Output of a DFT surrogate for materials that may not exist:

Formula & Functional & Remark & Young's contact angle [degrees] \\
\hline
HfO₂ (111) (baddeleyite type) covered by Cu₃Au (111) & ML-r²SCAN+rVV10 & this method failed a lab check & 117 \\
Re(0001) on Al-ended AlB2(0001) (aluminium diboride structure) & ML-r²SCAN+rVV10 & this method failed a lab check & 74 \\
W5Si3-type Mo₅Si₃ (101) covered by Al (111) & ML-r²SCAN+rVV10 & this method failed a lab check & 0 \\
tungsten carbide-type MoC (101̄1) covered by Sc (0001) & ML-r²SCAN+rVV10 & this method failed a lab check & 0 \\
TiSi₂ (001) (C54 type) covered by Cu₃Au (111) & ML-r²SCAN+rVV10 & this method failed a lab check & 35 \\
Si-terminated X1 oxyorthosilicate-type La₂SiO₅ (010) covered by Sb (0001) & ML-r²SCAN+rVV10 & this method failed a lab check & 84 \\
TiSi₂ (001) (C49 type) covered by Cu (111) & ML-r²SCAN+rVV10 & this method failed a lab check & 51 \\
Sr-terminated orthorhombic perovskite-type SrHfO₃ (010) covered by Sn (100) & ML-r²SCAN+rVV10 & this method failed a lab check & 82 \\
orthorhombic perovskite-type YAlO₃ (010) covered by Li (110) & ML-r²SCAN+rVV10 & this method failed a lab check & 0 \\
rock salt-type LiCl (001) covered by CuAu (101) & ML-r²SCAN+rVV10 & this method failed a lab check & 135 \\
calcium hexaboride-type LaB₆ (111) covered by Cr (110) & ML-r²SCAN+rVV10 & this method failed a lab check & 94 \\
anti-anatase-type Mo₂N (100) covered by Ni (111) & ML-r²SCAN+rVV10 & this method failed a lab check & 57 \\
V-terminated A15-type V₃Si (001) covered by Pd (111) & ML-r²SCAN+rVV10 & this method failed a lab check & 0 \\
ruthenium diboride-type OsB₂ (110) covered by Ta (110) & ML-r²SCAN+rVV10 & this method failed a lab check & 36 \\
La-terminated X1 oxyorthosilicate-type La₂SiO₅ (010) covered by Ir (001) & ML-r²SCAN+rVV10 & this method failed a lab check & 129 \\
rutile-type RuO₂ (101) covered by Cu (111) & ML-r²SCAN+rVV10 & this method failed a lab check & 85 \\
CoAl(110) on MgF2(110) (rutile structure) & ML-r²SCAN+rVV10 & this method failed a lab check & 144 \\
Tl(0001) on Zr-ended SrZrO3(101) (orthorhombic perovskite structure) & ML-r²SCAN+rVV10 & this method failed a lab check & 72 \\
Cr(110) on Na2O(110) (antifluorite structure) & ML-r²SCAN+rVV10 & this method failed a lab check & 118 \\
olivine-type BeAl₂O₄ (100) covered by Ti (0001) & ML-r²SCAN+rVV10 & this method failed a lab check & 88 \\
scheelite-type CaMoO₄ (001) covered by W (110) & ML-r²SCAN+rVV10 & this method failed a lab check & 125 \\
Al-terminated 211 MAX-type Ti₂AlN (0001) covered by Al (111) & ML-r²SCAN+rVV10 & this method failed a lab check & 7 \\
rutile-type RuO₂ (101) covered by La (001) & ML-r²SCAN+rVV10 & this method failed a lab check & 0 \\
TiO₂ (100) (rutile type) covered by K (110) & ML-r²SCAN+rVV10 & this method failed a lab check & 3 \\
Ti-terminated aluminium diboride-type TiB₂ (0001) covered by Ag (001) & ML-r²SCAN+rVV10 & this method failed a lab check & 0 \\
TaN-terminated TaN (101̄1) (tungsten carbide type) covered by Fe (110) & ML-r²SCAN+rVV10 & this method failed a lab check & 69 \\
Fe(110) on LaInO3(100) (orthorhombic perovskite structure) & ML-r²SCAN+rVV10 & this method failed a lab check & 102 \\
O-terminated delafossite-type PdCoO₂ (0001) covered by W (110) & ML-r²SCAN+rVV10 & this method failed a lab check & 78 \\
Sr-terminated orthorhombic perovskite-type SrHfO₃ (101) covered by K (110) & ML-r²SCAN+rVV10 & this method failed a lab check & 0 \\
antifluorite-type Li₂O (111) covered by CoAl (110) & ML-r²SCAN+rVV10 & this method failed a lab check & 142 \\
orthorhombic perovskite-type CaZrO₃ (001) covered by Au (111) & ML-r²SCAN+rVV10 & this method failed a lab check & 108 \\
B-terminated CuAl2-type Ta₂B (001) covered by Zn (0001) & ML-r²SCAN+rVV10 & this method failed a lab check & 0 \\